compound & method & remark & barrier height Φ_Bn [eV] \\
\hline
P-6m2 NbN(10-11) on Pmc21 ScGaN2(100) [wurtzite (11-20)] & ML-r2SCAN+rVV10 with HSE06 band edges & this method failed a lab check & 1.15 \\
VRh3 (100) on cubic CdS (100) & ML-r2SCAN+rVV10 with HSE06 band edges & this method failed a lab check & 0.73 \\
Pt2Si (112) on Rb2Te (111) & ML-r2SCAN+rVV10 with HSE06 band edges & this method failed a lab check & 1.21 \\
P6/mmm YCu5(10-10) on I4/mcm KN3(112) & ML-r2SCAN+rVV10 with HSE06 band edges & this method failed a lab check & 1.77 \\
Pmmn Cu3Sn(100) on Fm-3m BaO(100) & ML-r2SCAN+rVV10 with HSE06 band edges & this method failed a lab check & 1.05 \\
Pm-3n Nb3Sn(110) on R-3c LaAlO3(10-14) & ML-r2SCAN+rVV10 with HSE06 band edges & this method failed a lab check & 0.99 \\
Mn2Au (001) on cubic LaAlO3 (110) & ML-r2SCAN+rVV10 with HSE06 band edges & this method failed a lab check & 0.76 \\
RhSi (110) on Ba2HfS4 (001) & ML-r2SCAN+rVV10 with HSE06 band edges & this method failed a lab check & -0.39 \\